Predictions of a model fitted to DFT for possibly hypothetical materials.

With ML-HSE06, we obtain for N on S's site in CdZn2S3 in Cc (remark: further charges may be stable) an E(0/-1) - E_VBM of 0.46 eV.
Calculations on YGd2HO3ClF in No. 164 with ML-r²SCAN and r²SCAN+rVV10 yield an electronic contribution to the dielectric constant of 3.73.
Calculations on Ag2BiAsS3O in Imma with ML-r²SCAN yield an estimated band gap of 0.58 eV.
With ML-r²SCAN+U, we obtain for DyNiPtO4 in P2 (at 300 K) a monoisotopic lattice thermal conductivity of 6.5 W/m-K.